# Predictions of a model fitted to DFT for known or invented materials

| crystal | symmetry | theory | ΔEf [eV/atom] |
|---|---|---|---|
| Hf₂Ta₂In₂SbSe₈ | P1̄ | ML-r2SCAN+rVV10 | -1.0 |
| Cu₄Zn₉H₂₇ | P6/mmm | ML-DFT (r2SCAN) | 0.1 |
| MgHfN₂ | R3̄m | ML-r2SCANh | -1.7 |
| Na₄NbO₅ | I4/m | ML-DFT (r2SCAN) | -2.1 |
| Li2SrS2 | P-3m1 | ML-r2SCAN+rVV10 | -1.9 |
| Sc3In2S15 | P21/m | ML-r2SCAN+rVV10 | -1.0 |
| C₈H₁₂HgN₂S₂ | C2/c | ML-r2SCAN+rVV10 | -0.1 |
| Nb₇Ni₇Rh₂W₂ | P3̄1m | ML-DFT (r2SCAN) | -0.2 |